Machine-learning estimates, not calculations

We ran estimated r²SCAN+rVV10 on Cd (0001)/Co2Si-type Ni2Si (100) (remark: this method has passed no lab check, and failed one on pairs that react) and found that its interfacial work of separation is 1.97 J m-2.
When F-43m SiC (110)/Pm-3m Ca3PN (110) is calculated with estimated r²SCAN+rVV10, the interfacial work of separation is 1.59 J m-2.